Surrogate-model predictions

tetragonal Hf₃Ge₂(100) deposited on rhombohedral ZnCO₃(10-14) / ML-r²SCAN+rVV10 (remark: this method failed a lab check: work of separation) / interfacial work of separation 1.47 J/m²
monoclinic Bi₂In₄S₉(001) deposited on cubic GaSb(110) / ML-r²SCAN+rVV10 / interfacial work of separation 0.72 J/m²